Machine-learning estimates, not calculations

Within ML-predicted r2SCAN+rVV10, C2/c Cu6Sn5(100)/Fm-3m Ac(111) is found to have a work of separation of 2.06 J/m². P63/mmc Lu(10-10) on Fm-3m LiF(100) was studied in ML-predicted r2SCAN+rVV10 (remark: this method failed a lab check: work of separation), where its work of separation equals 0.72 J/m². Within ML-predicted r2SCAN+rVV10, the Ni(001)/B-terminated MoB2(0001) interface (remark: this method has passed no lab check, and failed one on pairs that react) is found to have a work of separation of 4.83 J/m². P4/nmm Ta2Se(001)/P-6m2 ZrTe(10-10) was studied in ML-predicted r2SCAN+rVV10, where its work of separation equals 0.35 J/m².